Neural-network predictions for known or invented materials (not first-principles results).

ML-r2SCAN run on TlZnIO6 (space group P312) finished: effective hole mass parallel to the ab plane = 4 m0
ML-r2SCAN run on BaCaNb2Ga2O10 (space group Ibca) finished: m*_DOS,h = 7 m0
ML-r2SCAN run on Cu2MgSiSeS3 (space group Cm) finished: F_vib(100 K) = 39 meV/atom
ML-r2SCAN run on AgS(BF4)F2 (space group P1) finished: max. e31,f (clamped film) = 0.32 C/m²
ML-r2SCAN run on VTi3Mo8 (space group R3m) finished: imaginary part of the interband dielectric function at 1.5 eV = 43
ML-r2SCAN run on RuAgAu (space group Cm) finished: N(E_F) with SOC = 0.47 per eV per atom
ML-r2SCAN run on SiBi2RuCN3 (space group P-6m2) finished: visible light transmittance of a 10 nm film = 39 %
ML-r2SCAN run on Y2Co3Sb4 (space group P-4m2) finished: ρλ along the worst axis = 43 ×10⁻¹⁶ Ω m²
ML-r2SCAN run on K2RbTl3Te6 (space group P-1), at 300 K finished: frequency below which phonons contribute 50% of κ_L = 17 cm⁻¹
ML-r²SCAN+U and HSE06 run on Y2Co(SeO4)2(TeO3)2 (space group P-1) finished: frequency of the strongest IR mode = 775 cm⁻¹
ML-r2SCAN run on CrRh2Ni (space group Fm-3m) finished: imaginary part of the interband dielectric function at 3 eV = 19
ML-r2SCAN run on Hf2Pt2GaSb (space group I-42d) finished: r2SCAN band gap without spin-orbit coupling = 1.1 eV
ML-r2SCAN run on LaAg9Rh2 (space group I41/amd) finished: imaginary part of the interband dielectric function at 1 eV = 42
ML-r2SCAN run on Zn8InPdAu4 (space group Pmm2) finished: estimated band-gap energy (incl. SOC) = 0.0 eV
ML-r²SCAN+U+rVV10 run on K2MnCl6 (space group Fm-3m) finished: first-moment Debye temperature = 309 K
ML-r2SCAN run on ScTi2TaO8 (space group I-4m2) finished: index of refraction = 2.3